Surrogate-model predictions

ML-r2SCAN+rVV10 run on TiAl-terminated antiperovskite-type Ti3AlC(001) with a W(110) overlayer (remark: this method has passed no lab check, and failed one on pairs that react) finished: work of separation = 4.2 J/m^2
ML-r2SCAN+rVV10 run on kagome CoSn(20-21) grown on cementite-type Cr3C(001) finished: work of separation = 4.2 J/m^2